Properties predicted by machine learning (not first-principles results):

HfMn2C2 (P-3m1) was studied in ML-r²SCAN, where its wavelength (dip in reflectance) equals 452 nm.
hexagonal Pt2Si3(0001) grown on orthorhombic Bi2SiO5(110), lattice match 2 was studied in ML-r2SCAN+rVV10, where its shortest distance across equals 1.64 Å.
Within ML-r²SCAN, CaAuO2 (P2_12_12_1) is found to have a cohesive energy of 4.54 eV/atom.
Within ML-r2SCAN+rVV10 shifted to the HSE06 gap, FeBi2Se4 (I-42m) is found to have an onset of direct absorption at 10 per μm of 2.01 eV.
Within ML-r2SCAN+D4, AsTe2 (P-62c) is found to have a density of 6.00 g/cm³.
Within ML-r²SCAN, YSc12In2Rh6 (P2_1/m) is found to have a highest plasma frequency of 2.12 eV.
Within ML-r²SCAN, MgSn11 (P6/mmm) is found to have a states at the Fermi level of 0.449 per eV per atom.
Within ML-HSE06, CdMnSn2O6 (R3) is found to have a largest atomic moment of 4.3 μB.
Ba3CdMn2O8 (P-3m1) was studied in ML-r2SCAN+U, where its elastic constant (C33) equals 173 GPa.
Within ML-r²SCAN, Nb4NiGe (I422) is found to have a reflectance (633 nm) of 56.3 %.
The (33-1) surface of Cd2MgTe3 (Cc) (from the bulk band edges) was studied in ML-r2SCAN+rVV10, where its electron affinity equals 3.97 eV.
Within ML-r2SCAN+U shifted to the HSE06 gap, RaLaFe2O5 (C2/m) is found to have an onset of direct absorption at 1 per μm of 2.13 eV.
Within ML-r²SCAN, Sc5Al9 (R-3m) is found to have an interband ε2 (3 eV) of 15.8.
Within ML-r²SCAN, RbAu3Cd(CN)6 (P312) is found to have a distance to the next valence band of 0.049 eV.
Y2CuAu3 (Cm) was studied in ML-r²SCAN, where its density equals 11.3 g/cm³.
Cd3I5 (P-3m1) was studied in ML-r2SCAN+rVV10, where its magnetic moment equals 0.000 μB per atom.